Surrogate-model predictions

{"formula": "ferroelectric orthorhombic HfO2", "case": "Te_O–Hf_i pair", "xc": "ML-predicted hybrid DFT (HSE06)", "binding energy E_b (Fermi level at the host's own trapped hole's level, isolated defects minus complex) [eV]": -3.39}
{"formula": "SiC", "sg": "F-43m", "case": "O migration by the vacancy mechanism, 3C, on C's site, paired with a vacancy of C, charge +1", "xc": "ML-predicted DFT (r2SCAN)", "migration barrier [eV]": 4.5}